Approximate values from a learned model (not first-principles results).

[ML-DFT-r2SCAN] SrRh2Ga2 (Fddd): mean interband ε″ (800–2500 nm) = 36.5
[ML-r²SCAN+rVV10] La3AsNS (P21/m): mean interband ε″ (800–2500 nm) = 5.0
[ML-DFT-r2SCAN] BMnPt2 (P6_222, No. 180): mean interband ε″ (800–2500 nm) = 33.4
[ML-DFT-r2SCAN] Ag6MgRu5 (Immm, No. 71): mean interband ε″ (800–2500 nm) = 54.5
[ML-DFT-r2SCAN] NiSbZr3 (Cmcm, No. 63): mean interband ε″ (800–2500 nm) = 35.7
[ML-DFT-r2SCAN] Ti4InC2U (P-6m2): mean interband ε″ (800–2500 nm) = 34.8
[ML-DFT-r2SCAN] Ag2PtZn (I4/mmm, No. 139): mean interband ε″ (800–2500 nm) = 19.7
[ML-DFT-r2SCAN] Ge3In2Mo3Nb8Ti5 (Pmmn, No. 59): mean interband ε″ (800–2500 nm) = 48.0
[ML-DFT-r2SCAN] CaSi2Zn3 (C2/m, No. 12): mean interband ε″ (800–2500 nm) = 24.4
[ML-DFT-r2SCAN] Cu5Sn (C2/m, No. 12): mean interband ε″ (800–2500 nm) = 21.4
[ML-DFT-r2SCAN] Mn2S4Sr (Fd-3m, No. 227): mean interband ε″ (800–2500 nm) = 9.4
[ML-r²SCAN+rVV10] IrSbZn2 (P-1, No. 2): mean interband ε″ (800–2500 nm) = 21.2